Estimates from a network trained on simulations

Calculations on RbTl2In2(211) surface in I4/mmm, No. 139 with an ML model of the study of adsorption in HSE06+D4 (starting from r²SCAN's structures) yield an O adsorption energy (HSE06+D4) of 0.41 eV.
Calculations on CsBaNbSe4 in P21/m with ML-r²SCAN+rVV10 yield a m_h of 1.19 mₑ.
With ML-r²SCAN, we obtain for LiCu3S3 in R-3, No. 148 an enthalpy of formation of -0.51 eV atom⁻¹.
Calculations on NiIr3(213) surface in I4/mmm, No. 139 with ML-r²SCAN yield an electron work function of 5.05 eV.